Surrogate-model predictions

At the ML-estimated HSE06 level, a nearest-neighbor pair of a vacancy on the O site and W on the In site in bixbyite In2O3 in Ia-3 shows a fixed-charge binding energy (q = +2) of 0.15 eV.
At the estimated HSE06 hybrid DFT level, a defect pair of substitutional In and vanadium at an interstitial site in Si shows a binding energy for (In_Si-vanadiumᵢ)× formed from In_Si′ + vanadiumᵢ• (energy cost of separating the pair) of 0.7 eV.
According to ML-HSE06, a nearest-neighbor pair of titanium in place of one gallium atom and substitutional cadmium on the gallium sublattice in wurtzite GaN has a reaction energy gain for Cd_Ga(-1) + Ti_Ga(+1) → Cd_Ga–Ti_Ga(0) of 0.66 eV.
At the estimated HSE06 level, Hf substituting for Si and the Te-on-O substitution on neighbouring sites in low quartz (SiO2) shows a binding energy, neutral complex from neutral partners of 0.44 eV.
At the ML-estimated HSE06 level, Be substituting for Al with Ge occupying one Al site as its nearest neighbour in α-Al2O3 shows a pair binding energy (Be_Al(0) + Ge_Al(+1) → Be_Al–Ge_Al(+1)) of 0.24 eV.
At the ML-HSE06 level, Lu on the Hf sublattice adjacent to the Lu_Hf substitutional defect in polar orthorhombic HfO2 shows a binding energy of the complex formed via Lu_Hf(-1) + Lu_Hf(-1) → Lu_Hf–Lu_Hf(-2) of -0.15 eV.
At the ML-estimated HSE06 level, Ga on O's site next to Mg on Be's site in wurtzite BeO in P63mc shows a binding energy when E_F lies at the conduction band's bottom of -0.38 eV.
At the ML-estimated HSE06 level, a N_i interstitial beside a Cl interstitial in fluorite CaF2 shows a binding energy (attraction positive) for Cl_i(+1) + N_i(+2) → Cl_i–N_i(+3) of -0.29 eV.
At the estimated HSE06 level, Ca at a site normally held by In as a nearest neighbour of substitutional Mn on the In site in InGaZnO4 in P2/m (an ordered alloy) shows a binding energy of the complex formed via Ca_In(0) + Mn_In(+1) → Ca_In–Mn_In(+1) of 0.7 eV.
According to estimated HSE06, a carbon atom at an interstitial site beside a titanium atom occupying a silicon site in 4H-SiC in P63mc has a neutral-state association energy of 1.17 eV.
According to estimated HSE06, the nearest-neighbour configuration of one O atom in an interstitial position and a single Zn atom replacing Ga in beta-Ga2O3 in C2/m has a binding energy, neutral complex from neutral partners of 1.29 eV.
According to ML-estimated HSE06, a missing Si atom beside Hf in place of one Si atom in β-Si3N4 has a binding energy of the pair in charge state -2 of 1.35 eV.
At the estimated HSE06 level, Ga on N's site next to Ge on B's site in cubic BN shows a binding energy of the -1 complex of 2.39 eV.
According to ML-estimated HSE06, Li in place of one Zr atom paired with a Ta_Hf substitution in HfZrO4 in Pc (an ordered alloy) has a binding energy (positive if they attract) (Fermi level at the conduction band's bottom) of -1.08 eV.
According to surrogate HSE06, a pair made of vanadium on the Si site and the Ni interstitial in zinc-blende SiGe (long-range-ordered alloy) has a binding energy (neutral pair from neutral constituents, energy cost of separating the pair) of 0.39 eV.
At the ML-HSE06 level, a single Ba atom replacing Mo paired with an extra F atom between lattice sites at nearest-neighbour distance in molybdenite (MoS2) in P63/mmc shows a complex binding energy for total charge -1 of 1.08 eV.
At the estimated HSE06 level, Be at an interstitial site and substitutional Mn on the Zr site on neighbouring sites in monoclinic ZrO2 in P21/c shows a neutral complex dissociation energy of 5.38 eV.
At the ML-predicted HSE06 level, the Te_N-V_N pair in wurtzite AlN shows an energy lowering upon pairing, Te_N(+1) + v_N(0) → Te_N–v_N(+1) of 1.22 eV.
At the surrogate HSE06 level, substitutional Sb on the C site in the first coordination shell of an extra Mn atom between lattice sites in diamond (C) shows a binding energy (positive if they attract) (Sb_C(+1) + Mn_i(-1) → Sb_C–Mn_i(0)) of 2.11 eV.
At the estimated HSE06 level, a nearest-neighbor pair of Re on the Mg site and F substituting for O in rock-salt MgO shows a binding energy (positive if they attract) (between neutral defects) of 1.48 eV.
According to ML-HSE06, substitutional Sr on the La site as a nearest neighbour of a single F interstitial in hexagonal La2O3 has a binding energy associated with Sr_La(-1) + F_i(-1) → Sr_La–F_i(-2) of 0.14 eV.
According to ML-estimated HSE06, Cu on Al's site next to Lu on La's site in rhombohedral LaAlO3 in R-3c has an energy released by the reaction Cu_Al(+2) + Lu_La(0) → Cu_Al–Lu_La(+2) of 0.15 eV.
At the ML-predicted HSE06 level, a complex of Cd at a Ge site and a Ga_Ge substitution in germanium shows a binding energy of the 0 complex of -0.01 eV.
At the estimated HSE06 level, the Si_Ti-Si_Ti complex in anatase TiO2 in I41/amd shows a binding energy (positive if they attract) (Si_Ti(+1) + Si_Ti(+1) → Si_Ti–Si_Ti(+2)) of 0.47 eV.